Surrogate-model predictions for real and hypothetical materials (not first-principles results):

When InPd3Y2 (P63/mmc) is calculated with ML-r²SCAN, the Debye temp. is 259 K.
When SnCS2 (P21/c) is calculated with ML-HSE, the estimated smallest direct gap is 2.1 eV.
We ran ML-r²SCAN+rVV10 on Fd-3m LaRu2 (110) on top of Fdd2 Ag2O3 (010), coincidence cell 2 and found that its interface dipole Δ is -2.8 eV.
We ran ML-r²SCAN on AlGa4Pd3La2 (P-4m2) and found that its Im ε_inter at ħω = 0.75 eV is 48.
We ran ML-r²SCAN on LiZrSnSb2PS7 (I-42m) and found that its square of the largest thickness-shear coupling factor k is 4 %.
We ran ML-r²SCAN+rVV10 on amorphous Te0.41Ge0.24Sn0.22Se0.13 (remark: a learned potential made the glass) and found that its average coordination number is 3.
We ran ML-r²SCAN on ZnZrN2 (P3m1) and found that its maximum longitudinal piezoelectric coefficient d_33* is 14 pC/N.
We ran ML-r²SCAN+U on Au2Ti2HfY5O17 (F222) and found that its bulk modulus of elasticity is 161 GPa.
When Cu2Ta3Zr8PuSi (P3m1) is calculated with ML-r²SCAN, the lowest free-carrier plasma energy is 1.6 eV.
When the interface of GaAs with InGaP (In content 62.5%) (substrate: Ge(110)) is calculated with ML-HSE06+SOC, the estimated E_g(In0.625Ga0.375P) is 1.8 eV.
When C12H12FP5O3 (P-1) is calculated with ML-r²SCAN, the r2SCAN-calculated gap in the absence of spin-orbit effects is 3.7 eV.
When Co3Nb2B2 (C2/m) is calculated with ML-r²SCAN, the mean atomic volume is 11 Å³/atom.
We ran ML-r²SCAN+rVV10 on CuTa4S8 (P-4m2) and found that its elastic constant C13 is 38 GPa.
When Y8AlGa12Cu4Ir12Pd3 (P-4m2) is calculated with ML-r²SCAN, the bare conduction-electron plasma energy E_p is 3.6 eV.
When Rh4PtZn3Sr24 (Amm2) is calculated with ML-r²SCAN+rVV10, the density of states at the Fermi energy is 0.69 per eV per atom.
We ran ML-r²SCAN+rVV10 on CaP5 (Cmc21) and found that its energy of cohesion is 3.8 eV atom⁻¹.
When Rh3IrZn4Ta8 (P4/mmm) is calculated with ML-r²SCAN, the electrical resistivity times electron MFP is 14 ×10⁻¹⁶ Ω m².
We ran ML-r²SCAN+rVV10 on YLiTe2 (P-3m1) and found that its mean atomic volume is 28 Å³/atom.
We ran ML-r²SCAN on In3YS6 (P21/m) and found that its Debye temp. is 298 K.
When Ag3Y (Pm-3n) is calculated with ML-r²SCAN, the lowest plasmon energy is 10 eV.
We ran ML-r²SCAN+rVV10 on Rb3PO3Se (R3c) and found that its hole eff. mass (ab plane) is 22 m_e.
When La2Cu3GaGe4 (P-4m2) is calculated with ML-r²SCAN, the absorption cross section per unit volume of a small sphere in water from 400 to 700 nm is 13 μm²/μm³.
We ran ML-r²SCAN with HSE06 band edges on an O_i center in SnBa2O4 (Fddd) (remark: further charges may be stable) and found that its (−/0) charge transition level below the CBM is 1.9 eV.
When Nb5La5SiGe2C2 (Pmm2) is calculated with ML-r²SCAN, the ΔH_f (incl. SOC) is -0.5 eV atom⁻¹.